Surrogate-model predictions

- Cmcm YGe3(010) on R3m BaTiO3(11-20): ML-r²SCAN+rVV10 (remark: this method failed a lab check: work of separation) work of separation 1.61 J/m²
- NiTe$_{2}$ (0001) on top of NiSb (10-10): ML-r²SCAN+rVV10 work of separation 0.61 J/m²
- Sb$_{2}$S$_{3}$ (101) on top of GaP (110): ML-r²SCAN+rVV10 work of separation 0.77 J/m²
- HfSi (210) on top of TaN (10-10) [P-62m]: ML-r²SCAN+rVV10 work of separation 3.43 J/m²
- Y$_{4}$C$_{5}$ (110) on top of Pd (100): ML-r²SCAN+rVV10 work of separation 3.38 J/m²
- monoclinic Ga$_{2}$O$_{3}$ (100) on top of AlNbO$_{4}$ (001): ML-r²SCAN+rVV10 work of separation 0.82 J/m²
- Si (110) on top of MgS (100): ML-r²SCAN+rVV10 work of separation 0.61 J/m²
- cubic Rb₂PtCl₆(111) on top of trigonal BaMg₂P₂(0001): ML-r²SCAN+rVV10 work of separation 0.52 J/m²
- TiAl (001) on top of Nb$_{3}$Al$_{2}$C (100): ML-r²SCAN+rVV10 work of separation 4.28 J/m²
- Ni$_{3}$Si (111) on top of BAs (110): ML-r²SCAN+rVV10 (remark: this method failed a lab check: work of separation) work of separation 2.3 J/m²
- YNi$_{2}$ (100) on top of tetragonal ZrO$_{2}$ (001): ML-r²SCAN+rVV10 (remark: this method failed a lab check: work of separation) work of separation 2.43 J/m²
- CuZn (110)/LiGaO$_{2}$ (100) interface: ML-r²SCAN+rVV10 (remark: this method failed a lab check: a work of adhesion's change between two substrates) work of separation 1.59 J/m²
- PdGe (011) on top of RbSmS$_{2}$ (0001): ML-r²SCAN+rVV10 (remark: this method failed a lab check: work of separation) work of separation 0.31 J/m²
- Al(001) on HfO2(111) (baddeleyite structure): ML-r²SCAN+rVV10 (remark: this method failed a lab check: a work of adhesion's change between two substrates) work of separation 1 J/m²
- TiAl$_{3}$ (101) on top of monoclinic MoO$_{2}$ (100): ML-r²SCAN+rVV10 work of separation 2.68 J/m²
- Rb$_{2}$S$_{3}$ (110) on top of Sb$_{2}$Te$_{3}$ (0001): ML-r²SCAN+rVV10 work of separation 0.24 J/m²
- MnF$_{2}$ (100) on top of Ag$_{2}$BaSnS$_{4}$ (001): ML-r²SCAN+rVV10 work of separation 0.47 J/m²
- P42/mnm MoO2(101) on Pnma BaBr2(001): ML-r²SCAN+rVV10 (remark: this method failed a lab check: work of separation) work of separation 0.83 J/m²
- Be (0001)/LaOBr (001) interface: ML-r²SCAN+rVV10 (remark: this method failed a lab check: a work of adhesion's change between two substrates) work of separation 0.19 J/m²
- Th (111) on top of MoO$_{3}$ (100): ML-r²SCAN+rVV10 (remark: this method failed a lab check: work of separation) work of separation 5.14 J/m²
- NbB (010) on top of LaCuO$_{3}$ (11-20): ML-r²SCAN+rVV10 work of separation 5.36 J/m²
- Pt$_{2}$Ge (10-11) on top of InSb (100): ML-r²SCAN+rVV10 (remark: this method failed a lab check: work of separation) work of separation 1.72 J/m²
- R-3c LaAlO3(01-12) on Pbcn Rh2O3(100): ML-r²SCAN+rVV10 work of separation 2.03 J/m²
- MgAg (111) on top of LaCuOS (001): ML-r²SCAN+rVV10 (remark: this method failed a lab check: work of separation) work of separation 1.89 J/m²